# Predictions of a model fitted to DFT for materials that may not exist

We ran ML-DFT (r2SCAN) on largely disordered Sc on amorphous Al2O3 with 7 O/nm² between them (remark: a learned potential made the glass; this method failed a lab check) and found that its effective work function is 3.11 eV. When HfAl/HfSiO4 is calculated with ML-DFT (r2SCAN) (remark: a learned potential made the glass; this method failed a lab check), the effective work function is 3.96 eV.